Properties predicted by machine learning for materials that may not exist:

ML-r2SCAN run on Al in Fm-3m, dilute Zr solute finished: ΔH_sol (elemental solute reference) = -1.31 eV